- ZrSe3 [P21/m], neutral Se vacancy, Se-rich: ML-HSE06+D3 E_form 0.65 eV
- amorphous Si78Al17Y5 oxynitride with 24% N: ML-r²SCAN (remark: a learned potential made the glass) predicted band gap including tail states 3.79 eV
- LaZnOsGe₂ [I4̄m2, #119]: ML-r²SCAN bulk modulus 117 GPa
- Cd(0001) on a PbF₂(110) substrate: ML-r2SCAN+rVV10 with HSE06 band edges Schottky barrier height for electrons 2.05 eV
- Al₂GeO₄F₂ [Pnma, #62]: ML-r²SCAN high-frequency dielectric constant 2.74
- LaNpSi₂Ru₂ [Amm2, #38]: ML-r²SCAN rigidity modulus 59 GPa
- Nb₉Cr₄Mo₃O₃₂ [P2₁/c, #14], native Nb interstitial: ML-r2SCAN with HSE06 band edges (remark: further charges may be stable) (0/+) thermodynamic transition level above the valence band edge 1.28 eV
- Mg5Ni4Cu [P4/mmm]: ML-r²SCAN unscreened plasma frequency 5.43 eV
- a-Si-La-Nb-O-N (cation ratio Si:La:Nb = 60:29:11, N/(N+O) = 0.2): ML-r2SCAN+rVV10 (remark: a learned potential made the glass) elastic modulus 90 GPa
- AlN(101̄0) grown on ZnSnP₂(110): ML-r2SCAN+rVV10 with HSE06 band edges valence-band edge of AlN above that of ZnSnP₂ -2.00 eV
- GdMoO₄ [Cc, #9], 300 K: ML-r2SCAN+U κL (isotopically pure) 4.2 W/m-K
- amorphous V30Ge7Te63: ML-r2SCAN+rVV10 (remark: a learned potential made the glass) gravimetric density 5.46 g/cm3